# Values estimated by a neural network (not first-principles results)

| compound | space group | theory | result |
|---|---|---|---|
| Ga₁₄GeAu | P2₁3 | ML-DFT (r2SCAN) | volume-specific absorption cross-section σ_abs/V of a small sphere in H₂O (700–1350 nm) 1.29 μm²/μm³ |
| ScCuS2 | P21/c | ML-r²SCAN and PBEsol+U | ionic contribution to the dielectric constant 8.8 |